Estimated by a model fitted to DFT

Within ML-r2SCAN+rVV10, the rhombohedral Ni3S2(21-31)/tetragonal Mo3B2(201) interface is found to have a separation work of 2.58 J/m^2.

Within ML-r2SCAN+rVV10, P63/mmc Cd(0001) on R-3c InF3(0001) (remark: this method failed a lab check: work of separation) is found to have a separation work of 0.63 J/m^2.

the antifluorite Rh2P(110)/NaCl-type ThGe(100) interface was studied in ML-r2SCAN+rVV10, where its separation work equals 2.63 J/m^2.

Within ML-r2SCAN+rVV10, the orthorhombic BaAg2(011)/cubic TbHg(111) interface is found to have a separation work of 1.52 J/m^2.

Within ML-r2SCAN+rVV10, Fm-3m TmN(100) on P3121 BaZnO2(01-12) is found to have a separation work of 0.98 J/m^2.

CoAl(110) on top of CrB-type VB(101) was studied in ML-r2SCAN+rVV10 (remark: this method has passed no lab check, and failed one on pairs that react), where its ideal work of separation (W_sep) equals 3.89 J/m^2.

In(101) on top of valentinite-type Sb2O3(100) was studied in ML-r2SCAN+rVV10 (remark: this method failed a lab check: a work of adhesion's change between two substrates), where its ideal work of separation (W_sep) equals 0.23 J/m^2.

Within ML-r2SCAN+rVV10, the tetragonal ZrAl3(101)/tetragonal Ca4As2O(101) interface (remark: this method failed a lab check: work of separation) is found to have a separation work of 1.49 J/m^2.

P63/mmc Dy(10-10) on F-43m SiGe(110) was studied in ML-r2SCAN+rVV10 (remark: this method failed a lab check: work of separation), where its separation work equals 2.79 J/m^2.

Within ML-r2SCAN+rVV10, P63/mcm Ti5Si3(10-10) on P6/mmm ScB2(11-20) is found to have a separation work of 3.86 J/m^2.

Within ML-r2SCAN+rVV10, the hexagonal WC(10-10)/AlB2-type ThNi2(10-10) interface is found to have a separation work of 4.55 J/m^2.

the hexagonal LiPd(10-10)/monoclinic BiO2(111) interface was studied in ML-r2SCAN+rVV10 (remark: this method failed a lab check: work of separation), where its separation work equals 3.16 J/m^2.